Cd4SeS3 in R3m, interstitial H, in the growth that favours it most
functional: ML-r2SCAN+rVV10 with HSE06 band edges
remark: further charges may be stable
defect formation energy with EF halfway between the VBM and CBM: 1.33 eV

Al2GeSe in I-42d, Na_i defect, defect formation energy minimized over growth conditions
functional: ML-r2SCAN with HSE06 band edges
remark: further charges may be stable
defect formation energy with EF halfway between the VBM and CBM: 1.26 eV

PbZnSiO4 in Pna2_1, La_Zn defect, defect formation energy minimized over growth conditions
functional: ML-r2SCAN with HSE06 band edges
remark: further charges may be stable
defect formation energy with EF halfway between the VBM and CBM: 1.15 eV

C10H18N4O2 in P2_12_12, N_i defect, defect formation energy minimized over growth conditions
functional: ML-r2SCAN with HSE06 band edges
remark: further charges may be stable
defect formation energy with EF halfway between the VBM and CBM: 3.34 eV

PbTb2Te4 in P2/m, Vac_Tb defect, defect formation energy minimized over growth conditions
functional: ML-r2SCAN with HSE06 band edges
remark: further charges may be stable
defect formation energy with EF halfway between the VBM and CBM: 0.58 eV

TlCdSiAs3 in Pnma, Mg_Cd defect, defect formation energy minimized over growth conditions
functional: ML-r2SCAN+rVV10 with HSE06 band edges
remark: further charges may be stable
defect formation energy with EF halfway between the VBM and CBM: 0.16 eV

ZnF2 in P42/mnm, interstitial Li, in the growth that favours it most
functional: ML-r2SCAN with HSE06 band edges
remark: further charges may be stable
defect formation energy with EF halfway between the VBM and CBM: -0.78 eV

ordered Ge0.1875Si0.8125 in P1, Cu_Ge defect, defect formation energy minimized over growth conditions
functional: ML-r2SCAN with HSE06 band edges
remark: further charges may be stable
defect formation energy with EF halfway between the VBM and CBM: 2.08 eV

In7AlP8 in F-43m, C on P's site
functional: an ML model of the study of a defect (r2SCAN+rVV10, against HSE06's band edges)
remark: further charges may be stable
E_form (mid-gap Fermi level, growth conditions favoring the defect): 2.15 eV

NdOBr in P4/nmm, Se_Br defect, defect formation energy minimized over growth conditions
functional: ML-r2SCAN with HSE06 band edges
remark: further charges may be stable
defect formation energy with EF halfway between the VBM and CBM: 0.23 eV

Cu2HgSiTe3S in Cm, interstitial H
functional: an ML model of the study of a defect (r2SCAN+rVV10, against HSE06's band edges)
remark: further charges may be stable
E_form (mid-gap Fermi level, growth conditions favoring the defect): 1.60 eV

BiS2 in C2/m, Cr_Bi defect
functional: an ML model of the study of a defect (r2SCAN+rVV10, against HSE06's band edges)
remark: further charges may be stable
E_form (mid-gap Fermi level, growth conditions favoring the defect): 1.60 eV

Pr2O3 in C2/m, H_i defect
functional: an ML model of the study of a defect (r2SCAN, against HSE06's band edges)
remark: further charges may be stable
E_form (mid-gap Fermi level, growth conditions favoring the defect): 0.80 eV

ScSb3S6 in R-3m, Sc_i defect, defect formation energy minimized over growth conditions
functional: ML-r2SCAN+rVV10 with HSE06 band edges
remark: further charges may be stable
defect formation energy with EF halfway between the VBM and CBM: 1.33 eV

ordered BeTe0.25S0.75 in R3m, Vac_Be defect, defect formation energy minimized over growth conditions
functional: ML-r2SCAN+rVV10 with HSE06 band edges
remark: further charges may be stable
defect formation energy with EF halfway between the VBM and CBM: 0.59 eV

Sr2NF in Fd-3m, interstitial H, in the growth that favours it most
functional: ML-r2SCAN with HSE06 band edges
remark: further charges may be stable
defect formation energy with EF halfway between the VBM and CBM: 0.12 eV